Surrogate-model predictions

Compound	Method	Work of separation [J/m²]
Fm3̄m Al(100)/R3̄c Zr₃O(101̄1) interface	ML-estimated r2SCAN+rVV10	2.92